Estimated by a model fitted to DFT

Calculations on migration of the Re interstitial in silicon (charge state 0) with ML-predicted HSE06 hybrid DFT yield a migration barrier of 1.2 eV.

With ML-HSE06 hybrid DFT, we obtain for a Se atom occupying an O lattice site neighboring a Ge atom occupying an In lattice site in bixbyite indium oxide a complex binding energy (isolated defects minus complex) for Ge(In)[+1] + Se(O)[0] ⇌ (Ge(In)–Se(O))[+1] of 0.41 eV.